Properties predicted by machine learning for possibly hypothetical materials (not simulated directly)

formula  symmetry  case  functional  remark  result
MgLiSb  F-43m  -  ML-r2SCAN  -  gap slope with pressure -22 meV/GPa
C12H9NO3  P-1  interstitial N  ML-HSE06  further charges may be stable  transition level below conduction band (0/-1) 0.71 eV
Ti2Ge3Si  Imm2  -  ML-r2SCAN  -  interband ε2 (1.5 eV) 25.3
YCu3S4  P-43m  -  ML-r2SCAN  -  vibrational free energy (298 K) -19 meV/atom